Neural-network predictions (not simulated directly)

## CdErCsTe3 [#63], Mn at the Er position (Mn_Er)
ML-r2SCAN+rVV10 with HSE06 band edges results
remark: further charges may be stable; 4f levels left out
charge-state transition level (0/−) referenced to the VBM: 0.43 eV

## (001)-oriented Ga7Ge2 surface [#12]
ML-BEEF-vdW, on RPBE's structures results
ΔE_ads of H* (DFT, BEEF-vdW): 0.35 eV

## Rb2Mn3Te4 [Ibam]
ML-r2SCAN+rVV10 and HSE06 results
static dielectric constant: 8.0

## CdEr2BaO5 [#8]
ML-HSE06 results
remark: 4f levels left out
predicted bandgap energy: 3.95 eV

## CsGe8O15 [#19]
ML-r2SCANh results
formation energy from the elements: -1.73 eV/atom

## Mn2Sc2NpCs3Se8 [#2]
ML-HSE06 results
predicted bandgap energy: 2.05 eV

## AlIn3O6 [#148], neutral O vacancy (V_O), oxygen-rich environment
ML-r²SCAN results
formation energy: 4.51 eV

## Al11Ge6 [Amm2], (102) surface
ML-r²SCAN results
E_surf: 0.80 J/m^2

## amorphous Y19.6Si18.8O50.5N11.1
ML-r²SCAN results
remark: a learned potential made the glass
formation energy E_f: -3.02 eV/atom

## gallium phosphide (110)/aluminum niobate (001) junction
ML-r2SCAN+rVV10 results
remark: this method failed a lab check
work of separation W_sep: 0.42 J/m^2

## (001)-oriented RuCa2P4 surface [#14], from the bulk band edges
ML-r²SCAN results
ionization potential (IP): 3.82 eV

## Ba2HfS4(001) covered by lanthanum hexaboride (111)
ML-r2SCAN+rVV10 with HSE06 band edges results
remark: this method failed a lab check
n-type Schottky barrier height: -0.45 eV